Estimated by a model fitted to DFT

Formula; Method; Remark; Work of separation [J/m²]
Y2Si2O7 (010) [C2/m] covered by Gd2BiO2 (101) [I4/mmm]; surrogate r2SCAN+rVV10; this method failed a lab check: work of separation; 1.87
NbPd3 (112) [I4/mmm] covered by Cu (110) [Fm-3m]; surrogate r2SCAN+rVV10; -; 3.54
W5Si3 (110) [I4/mcm] covered by Pd (111) [Fm-3m]; surrogate r2SCAN+rVV10; -; 4.89
La10Si8O3 (10-10) [P6/mmm] covered by NiS (11-20) [R3m]; surrogate r2SCAN+rVV10; -; 2.04
SrS (100) [Fm-3m] covered by Na (100) [Im-3m]; surrogate r2SCAN+rVV10; this method failed a lab check: work of separation; 0.45
P4/mbm V3B2(100) on I41/amd ScPO4(110); surrogate r2SCAN+rVV10; this method failed a lab check: work of separation; 1.51
B-ended W2B (001)–Ti (0001) interface; surrogate r2SCAN+rVV10; this method has passed no lab check, and failed one on pairs that react; 5.71
Pb (110) [Fm-3m] covered by ScRh3 (110) [Pm-3m]; surrogate r2SCAN+rVV10; -; 2.87
Na (110) [Im-3m] covered by Co2B (110) [I4/mcm]; surrogate r2SCAN+rVV10; -; 1.8
Pm-3m CoGa(110) on Fm-3m LiBr(100); surrogate r2SCAN+rVV10; this method failed a lab check: work of separation; 0.31
P63/mmc Sr(0001) on P6/mmm VB2(10-11); surrogate r2SCAN+rVV10; -; 2.03
Fm-3m Rh(110) on I4/mcm Ta2Ni(211); surrogate r2SCAN+rVV10; -; 6.26